Estimates for ideal, clean interfaces

Crystal	Theory	Remark	Ideal work of separation [J/m2]
I4/mcm CuAl2(101) on C2/m Nb6C5(021)	ML-r2SCAN+rVV10	-	3.15
NbSb2(10-1) (C2/m)/MoO2(001) (P42/mnm) interface	ML-r2SCAN+rVV10	-	1.07
La(111) on B-terminated aluminium diboride-structured TaB2(0001)	ML-r2SCAN+rVV10	this method has passed no lab check, and failed one on pairs that react	3.77
W(100) (Im-3m)/YCo5(11-21) (P6/mmm) interface	ML-r2SCAN+rVV10	-	4.89
NbP(001) (I41md)/Cu(110) (Fm-3m) interface	ML-r2SCAN+rVV10	-	3.8
ZrTe3(10-1) (P21/m)/ZrTe(10-10) (P-6m2) interface	ML-r2SCAN+rVV10	-	0.49
NdS(100) (Fm-3m)/RbN3(112) (I4/mcm) interface	ML-r2SCAN+rVV10	this method failed a lab check: work of separation	0.67
Al(110) (Fm-3m)/BaZnOS(011) (Cmcm) interface	ML-r2SCAN+rVV10	this method failed a lab check: work of separation	0.96
Ti2O(10-10) (P-3m1)/HfC(100) (Fm-3m) interface	ML-r2SCAN+rVV10	-	3.35
LuIr2(100) (Fd-3m)/LaAlO3(01-12) (R-3c) interface	ML-r2SCAN+rVV10	this method failed a lab check: work of separation	2.63
ZrRh3(100) (Pm-3m)/Zr5Te4(110) (I4/m) interface	ML-r2SCAN+rVV10	-	2.62
RuAl(100) (Pm-3m)/Y2C3(100) (I-43d) interface	ML-r2SCAN+rVV10	-	3.86
Mo2N(101) (I41/amd)/GaSe(0001) (P-6m2) interface	ML-r2SCAN+rVV10	this method failed a lab check: work of separation	1.34
YbHg(110) (Pm-3m)/YF3(010) (Pnma) interface	ML-r2SCAN+rVV10	this method failed a lab check: work of separation	0.85
Immm Nb3B4(001) on P21/c TaON(11-1)	ML-r2SCAN+rVV10	this method failed a lab check: work of separation	3.15
CoGa(110) (Pm-3m)/Ga(001) (Cmce) interface	ML-r2SCAN+rVV10	-	2.13
V(100) (Im-3m)/KYS2(0001) (R-3m) interface	ML-r2SCAN+rVV10	this method failed a lab check: work of separation	0.26
Cu3Au(111) on B-terminated aluminium diboride-structured MgB2(10−14)	ML-r2SCAN+rVV10	this method has passed no lab check, and failed one on pairs that react	2.46
Ni(001) on rutile-structured IrO2(100)	ML-r2SCAN+rVV10	this method has passed no lab check, and failed one on pairs that react	3.46
CoAl(110) on orthorhombic perovskite-structured NaTaO3(001)	ML-r2SCAN+rVV10	this method failed a lab check: a work of adhesion's change between two substrates	1.03
TaC(100) (Fm-3m)/NbRh3(110) (Pm-3m) interface	ML-r2SCAN+rVV10	-	3.36
TaNi3(100) (Pmmn)/SrMg2As2(0001) (P-3m1) interface	ML-r2SCAN+rVV10	this method failed a lab check: work of separation	1.76
I4/mcm Hf2Ge(101) on Pm-3m TmMg(110)	ML-r2SCAN+rVV10	-	2.52
WSi2(001) (I4/mmm)/PtO2(010) (Pnnm) interface	ML-r2SCAN+rVV10	this method failed a lab check: work of separation	3.81